{"compound": "Li2NdScO4", "space_group": "I-42m, no. 121", "method": "ML-HSE06", "remark": "4f levels left out", "estimated energy band gap [eV]": 5.71}
{"compound": "Ba(O2)4F6", "space_group": "P-1, no. 2", "method": "ML-HSE06", "estimated energy band gap [eV]": 2.32}
{"compound": "(C2P2)(Cl2)", "space_group": "R-3m", "method": "ML-HSE06+D3", "estimated energy band gap [eV]": 2.95}
{"compound": "SnV3O8", "space_group": "R3m, no. 160", "method": "ML-HSE06", "estimated energy band gap [eV]": 2.17}